Surrogate-model predictions

Compound; Functional; Remark; Work of separation W_sep [J m⁻²]
Imm2 Cu2SnTe3 (121) covered by Pm-3m TmAu (110); ML-estimated r2SCAN+rVV10; -; 1.7
Fm-3m Pd(100) on Pnnm CaCl2(010); ML-estimated r2SCAN+rVV10; this method failed a lab check: work of separation; 0.8
P63/mmc Ti3AlC2(0001) on C2/m Ga4GeO8(001); ML-estimated r2SCAN+rVV10; this method failed a lab check: work of separation; 4.2
Y(0001) on TiSi2(010) (C54 structure); ML-estimated r2SCAN+rVV10; this method has passed no lab check, and failed one on pairs that react; 3